Estimates, from a fitted model

# ML-estimated enthalpy of formation [eV/atom]; ML-estimated melting point [kelvin]; ML-estimated Debye temperature Θ_D [K]
Ba2Te2PdO9, -1.9 1464 309
Cu2CrO5, -1.2 1067 357
NaMnO4, -1.4 625 287
Ge5Ir3, -0.36 1463 276
SnSmCl5, -1.9 709 196
Ce2BAs3, -1.0 1727 264
Ta4Ge3O16, -2.6 1741 448
NdInS3, -1.6 1441 278
Zn2PdO4, -1.3 1528 416
Ge3Y, -0.53 1240 326
Sr2SiS4, -1.8 1597 274
KHCl2, -1.5 486 229
In5Co2, -0.07 957 278
Ni0.8338C0.1472B2, -0.16 1697 756
Nd2GeO2F6, -3.7 1421 365
Yb6Cr2NiO13, -3.2 2192 424